# Output of a DFT surrogate

## AlTc₂C₃N₇ in P1
ML-DFT (r2SCAN) results
hole density of states mass: 4.7 m_e

## ZnSnSbAs in Cc, O(As) defect, defect formation energy minimized over growth conditions
ML-r²SCAN+rVV10 with HSE06 band edges results
remark: further charges may be stable
formation energy with Fermi level at valence band top (charge +1): 1.96 eV

## rubidium lithium rhodium bromide (Rb₂LiRhBr₆) in P3̄m1, temperature: 300 K
ML-r²SCAN+rVV10 results
heat capacity weighted anharmonic linewidth percent of frequency: 6.97

## La-Y-Pt-Zn compound La₂YPt₃Zn₄ in P4̄m2
ML-DFT (r2SCAN) results
unscreened plasma energy of free electrons: 3.75 eV

## ScInSi₃Ni₁₁Ru in P4/mmm
ML-DFT (r2SCAN) results
resistivity times mean free path along best axis: 16.1 ×10⁻¹⁶ Ω m²

## magnesium hafnium sulfide (Mg₂Hf₃S₈) in C2/m
ML-r²SCAN+rVV10 shifted to the HSE06 gap results
estimated onset above band gap: 0.405 eV

## CaRh₃SiMg in P6̄m2
ML-DFT (r2SCAN) results
interband ε2 (0.75 eV): 47.0

## barium gadolinium palladium oxide (BaGd₂PdO₅) in P4/mbm
ML-r²SCAN and HSE06 results
strongest infrared line's intensity: 1514 km/mol